Estimated by a model fitted to DFT

zinc-blende CdTe, nearest-neighbor C_Cd–Ag_Cd pair; surrogate HSE06 (remark: shallow levels aren't counted); (−1/+1) transition level above the valence band 1.17 eV
C1 Si1 [P6_3mc, no. 186], He interstitial migration, 4H, +2 charge state; estimated HSE06; migration barrier 2.26 eV
zinc-blende GaP, nearest-neighbor Cl_P–B_Ga pair; ML-estimated HSE06; pairing energy (positive means attraction) for neutral defects 0.53 eV
alpha-Al2O3 [R-3c, no. 167], nearest-neighbor Fe_i–Ga_Al pair; ML-predicted HSE06 (remark: shallow levels aren't counted); (+2/+3) triple donor level above the valence band 1.54 eV
monoclinic HfO2 [P21/c], N on O's site next to a vacancy of Hf; ML-estimated HSE06 (remark: shallow levels aren't counted); (−5/−3) transition level above the valence band 3.26 eV
CuAu-I ordered InGaAs2 [P-4m2], Ba on Ga's site next to Br on As's site, an ordered alloy; ML-HSE06; pairing energy (positive means attraction) for neutral defects 1.43 eV
alpha-quartz GeO2 [P3_121, no. 152], nearest-neighbor Be_i–S_O pair; ML-predicted HSE06 (remark: shallow levels aren't counted); (0/+2) transition level above the valence band 4.31 eV
diamond-cubic Ge [Fd-3m, no. 227], nearest-neighbor N_i–V_Ge pair; surrogate HSE06 (remark: shallow levels aren't counted); (−2/−1) double acceptor level above the valence band 0.64 eV
Se1 Zn1 [F-43m, no. 216], S interstitial migration, zinc-blende, neutral; surrogate r2SCAN; migration barrier 0.61 eV
wurtzite ZnO [P6_3mc, no. 186], nearest-neighbor Se_O–P_Zn pair; ML-estimated HSE06; pairing energy (positive means attraction) for P_Zn^+3 + Se_O^0 → (P_Zn-Se_O)^+3 0.13 eV
MgO [Fm-3m], B on Mg's site next to In on Mg's site; ML-predicted HSE06; pairing energy (positive means attraction) for B_Mg^0 + In_Mg^0 → (B_Mg-In_Mg)^0 1.43 eV
monoclinic Ga2O3, nearest-neighbor O_i–Re_Ga pair; ML-predicted HSE06; pairing energy (positive means attraction) for Re_Ga^+2 + O_i^0 → (Re_Ga-O_i)^+2 0.94 eV
hexagonal La2O3 [P-3m1], Ti on La's site next to interstitial O; ML-predicted HSE06 (remark: shallow levels aren't counted); (−2/−1) double acceptor level above the valence band 4.25 eV
zinc-blende AlAs, nearest-neighbor V_As–V_As pair; estimated HSE06 (remark: shallow levels aren't counted); (−2/0) transition level above the valence band 1.58 eV
diamond cubic Si [Fd-3m, no. 227], nearest-neighbor Na_i–Ag_Si pair; ML-estimated HSE06; pairing energy (positive means attraction) for p-type limit, EF = Ev 0.2 eV
Te1 Zn1 [F-43m, no. 216], Au interstitial migration, zinc-blende, -1 charge state; ML-r2SCAN; migration barrier 0.7 eV
monoclinic ZrO2 [P2_1/c, no. 14], nearest-neighbor O_i–Be_Zr pair; ML-predicted HSE06; pairing energy (positive means attraction) for Fermi level at the host's own trapped hole's level 0.37 eV
B1 N1 [F-43m, no. 216], nearest-neighbor Na_i–Zr_B pair; ML-HSE06; pairing energy (positive means attraction) for EF = Ev + Eg/2 -0.31 eV
ZrN [Fm-3m], Ag migration by the vacancy mechanism, rock-salt, on Zr's site, paired with a vacancy of Zr; ML-predicted r2SCAN; migration barrier 3.36 eV
β-Si3N4 [P63/m], Hf on Si's site next to P on Si's site; ML-estimated HSE06 (remark: shallow levels aren't counted); (−3/−2) triple acceptor level above the valence band 4.89 eV
alpha-quartz SiO2 [P3_221, no. 154], nearest-neighbor Cu_i–Fe_Si pair; estimated HSE06; pairing energy (positive means attraction) for Fe_Si^-1 + Cu_i^-1 → (Fe_Si-Cu_i)^-2 -0.22 eV
N2 O1 Si2 [Cmc2_1, no. 36], nearest-neighbor V_N–As_N pair; ML-estimated HSE06; pairing energy (positive means attraction) for As_N^0 + V_N^0 → (As_N-V_N)^0 0.96 eV
2H-MoS2 [P63/mmc], Ge on Mo's site next to interstitial H; surrogate HSE06 (remark: shallow levels aren't counted); (−1/0) acceptor level above the valence band 0.09 eV
zinc-blende Si0.5Ge0.5, nearest-neighbor Re_Si–Pt_Si pair, compositionally ordered alloy; ML-predicted HSE06; pairing energy (positive means attraction) for Pt_Si^-1 + Re_Si^+1 → (Pt_Si-Re_Si)^0 0.56 eV